At ambient conditions the ML-estimated heat of formation of K4NpO5 is -2.4 eV/atom.